Approximate values from a learned model for materials that may not exist.

PbBiAg3F9 (P-1) by ML-DFT-r2SCAN -> intraband plasma frequency 0.72 eV